Estimates, from a fitted model

Columns: ML-estimated θ_D [K]; ML-estimated total thermal conductivity [W m⁻¹ K⁻¹]; ML-estimated bulk modulus [GPa]
Nb₀.₁Mo₀.₉Si₂ 736 25.2 212
K₃Cr₂As₃S₁₂ 221 1.20 20.4
Al0.9595Co0.495Si0.0505Ni0.495 (Pm-3m) 537 36.7 169
Na₅O₄Tl 340 3.32 53
Nb₄Pd₀.₂B₀.₂Si₀.₈Sb₂ 333 8.1 148
TbTa6Cr6Ge10 392 2.78 162
NaZn 208 46.0 21.1
BaSiAg₂Se₄ 178 0.469 42.3
KLi3S2 437 4.70 33.6
CuBrSb₂ 184 1.82 32.8
CoSi₁₂Mn 637 10.1 128
CaIrAs 253 5.6 109
AuAgCoPdIr 243 34.0 187
Ti₃Al₀.₂Ga₀.₈ 437 6.5 112
YSiCu₃ 366 24.3 108
Rh₁₅Co₂S₁₅ 363 6.7 154
O0.3Os3ScV0.7 339 10.4 269
BaAl₄Rh₃Pd 331 22.8 112
Ni₀.₀₁₂Cu₀.₅₈₈ZnO₂ 401 4.76 133
Rh0.85Al0.15 463 70 244
Cs₅Ge₃ 112 0.499 13.5
CaFeS2 (Fm-3m) 312 2.47 61
cubic HfNbSc (No. 229) 215 16.3 88
V7Ga3 433 7.9 154
WSe₁.₃O₀.₇ 235 14.1 66
LaSn₄IrC₂ 224 7.8 91
SrK₂SnSe₄ 179 0.97 21.0
CdCu₃N₀.₉₄P₀.₀₆ 276 10.7 125
Ga₁₃Eu 256 16.8 62
BaCu2SnO2Cs2 171 1.05 29.2
CaZrSn₂O₇ 543 2.36 179
Mo3Os0.4Ru0.6 404 16.1 291